Rough figures, taken from calculations and perturbed at random

With approximate HSE06, we obtain for a substitutional B impurity at the Si site paired with a substitutional B impurity at the Si site (B_Si–B_Si) in alpha-quartz SiO2 (remark: the host may rearrange around B_Si–B_Si(0)) a binding energy Eb (energy released on pairing) for B_Si^{0} + B_Si^{0} → (B_Si-B_Si)^{0} of 2.36 eV.